Approximate values from a learned model for materials that may not exist (not first-principles results):

tetragonal In2 Ir4 Sb2 Si1 (space group No. 139) | ML-r²SCAN | plasma frequency 4.57 eV
cubic titanium monoselenide (space group No. 225) | ML-r²SCAN | plasma frequency 4.27 eV
Ac4SbTe4 (space group C2/m) | ML-r2SCAN+rVV10 | plasma frequency 2.55 eV
orthorhombic Ba3 Cu1 N2 Pd3 (space group No. 28) | ML-r²SCAN | plasma frequency 2.97 eV
orthorhombic Pt3 Si1 Sr2 (space group No. 25) | ML-r²SCAN | plasma frequency 4.02 eV
hexagonal Al3 Ir1 Ta2 (space group No. 194) | ML-r2SCAN, from the Fermi surface | mean plasma frequency 3.26 eV
Sr3Ac3YTe8 (space group I4/mmm) | ML-r2SCAN+rVV10 | plasma frequency 2.96 eV
tetragonal Ba2 Ge3 Pt4 Sn1 (space group No. 115) | ML-r²SCAN | plasma frequency 4.35 eV
Y5Zn4In3Cu6Rh4 (space group P4/mmm) | ML-r²SCAN | plasma frequency 3.70 eV
tetragonal Ag1 Fe4 Ti5 (space group No. 123) | ML-r²SCAN | plasma frequency 3.62 eV
trigonal Ag2 Ca1 In1 Tc1 Y1 (space group No. 156) | ML-r²SCAN | plasma frequency 3.48 eV
monoclinic Co1 Mn2 S4 (space group No. 12) | ML-r²SCAN | plasma frequency 2.26 eV
trigonal Mn3 Pb2 Se4 (space group No. 156) | ML-r2SCAN+rVV10 | plasma frequency 1.33 eV
orthorhombic La1 Mg3 Ru2 (space group No. 69) | ML-r²SCAN | plasma frequency 3.25 eV
C15 yttrium dialuminide | ML-r²SCAN | plasma energy in r2SCAN 3.80 eV
tetragonal Al1 Au2 Pd2 (space group No. 127) | ML-r²SCAN | plasma frequency 5.79 eV
tetragonal Ag1 Ru2 Zr3 (space group No. 123) | ML-r²SCAN | plasma frequency 3.76 eV
Ti2Co2Pt (space group Cmcm) | ML-r²SCAN | plasma frequency 2.90 eV
orthorhombic P1 Sc2 Si1 (space group No. 38) | ML-r²SCAN | plasma frequency 3.49 eV
LiZr2Zn3 (space group P4332) | ML-r²SCAN | plasma frequency 2.70 eV
orthorhombic Au2 Mn1 Zn8 (space group No. 71) | ML-r²SCAN | plasma frequency 4.61 eV
orthorhombic Ba4 Rh1 Te2 (space group No. 63) | ML-r2SCAN+rVV10 | plasma frequency 1.22 eV
V4WIr5 (space group P4/mmm) | ML-r²SCAN | plasma frequency 6.14 eV
Sr6In5Au (space group Cmmm) | ML-r²SCAN | plasma frequency 4.60 eV